Estimated by a model fitted to DFT

## Fe (110) (Im-3m) covered by ScPd3 (100) (Pm-3m)
surrogate r2SCAN+rVV10 results
work of separation per unit area: 3.79 J m-2

## CdSiAs2 (101) (I-42d) covered by ScAl3 (110) (Pm-3m)
surrogate r2SCAN+rVV10 results
remark: this method failed a lab check: work of separation
work of separation per unit area: 1.36 J m-2